Estimates, from a fitted model

# ML-estimated melting point [kelvins]; ML-estimated thermal conductivity [W/(cm K)]; ML-estimated bulk modulus [GPa]
K<sub>3</sub>Li<sub>6</sub>AlSb<sub>4</sub> = 1100, 0.0160, 24
F<sub>2</sub> = 78, 0.0233, 4.0
Na2PdI3F19 = 450, 0.0079, 16
Bi<sub>8</sub>MoW<sub>3</sub>O<sub>24</sub> = 1200, 0.0175, 61
Zr<sub>0.31</sub>Nb<sub>0.69</sub>B = 3100, 0.65, 230
TiGa<sub>2</sub> = 1400, 0.274, 110
YTa<sub>2</sub> (Fd-3m) = 2100, 0.111, 110
MnIrGe = 1500, 0.057, 150